At the ML-r2SCAN+U and HSE06 level, SnFeLi₂O₄ (Pmn2₁) shows a refractive index of 1.85.
According to ML-HSE06 hybrid DFT, CaAgInF6 (P-31c) has a refractive index of 1.475.
According to ML-r2SCAN and r2SCAN+rVV10, MnBrCl (Pnma) has a refractive index of 1.89.
According to ML-HSE06, on the structure from r2SCAN+U, of the electrons alone, at long wavelengths, GeNbSbO₆ (Pbcn) has a refractive index of 2.17.
According to ML-HSE06 hybrid DFT, Zn3InBO6 (R3m) has a refractive index of 1.88.
At the ML-r2SCAN meta-GGA level, TiZr₃Ca₂O₁₀ (Pbam) shows a refractive index of 2.05.
According to ML-HSE06, on the structure from r2SCAN+U, of the electrons alone, at long wavelengths, NbVCoO₆ (Pbcn) has a refractive index of 2.36.
According to ML-HSE06 hybrid DFT, Bi₂₅SbO₄₀ (P23) has a refractive index of 2.32.
At the ML-r2SCAN and r2SCAN+rVV10 level, PrRbSe₄ (I4/mcm) shows a refractive index of 2.48.
At the ML-HSE06, on the structure from r2SCAN+U, of the electrons alone, at long wavelengths level, CrBa₂RbO₄ (P2₁/m) shows a refractive index of 1.88.
According to ML-r2SCAN+U and HSE06, Li₃O₂F₄ (P4₂/mnm) has a refractive index of 1.542.
At the ML-HSE06, on the structure from r2SCAN+rVV10, of the electrons alone, at long wavelengths level, MnCa₇GeTe₄Se₅ (I4̄) shows a refractive index of 2.48.
At the ML-HSE06 hybrid DFT level, MgBiF5 (P1) shows a refractive index of 1.559.
According to ML-HSE06 hybrid DFT, Cu2Ga2SeS3 (C2) has a refractive index of 2.59.
At the ML-HSE06 hybrid DFT level, LaNaPo₂ (R3̄m) shows a refractive index of 2.70.
According to ML-HSE06 hybrid DFT, ReCaH₉ (Cmcm) has a refractive index of 1.92.
At the ML-r2SCAN meta-GGA level, yttrium polyphosphate (C222₁) shows a refractive index of 1.608.
According to ML-HSE06 hybrid DFT, Al₂Cu₂SeO₃ (C2) has a refractive index of 2.07.
At the ML-r2SCAN and r2SCAN+rVV10 level, Al₂CdSiAs₄ (P4̄2m) shows a refractive index of 3.10.
According to ML-r2SCAN meta-GGA, cerium(IV) oxide (Fm3̄m) has a refractive index of 2.60.
According to ML-r2SCANh, of the electrons alone, at long wavelengths, KBiN₃O₁₀H (P1̄) has a refractive index of 1.658.
At the ML-HSE06 hybrid DFT level, NdTlSe₂ (R3̄m) shows a refractive index of 2.70.
At the ML-HSE06 hybrid DFT level, lithium trivanadate (P2₁/c) shows a refractive index of 2.16.
According to ML-HSE06 hybrid DFT, CuBa₂F₆ (I4/mmm) has a refractive index of 1.590.